Rough figures, taken from calculations and perturbed at random

Interstitially diffusing F [-1] in SiC [P63mc] (4H) was studied in approximate r2SCAN, where its activation energy for migration (within the (0 0 1) plane) equals 2.47 eV.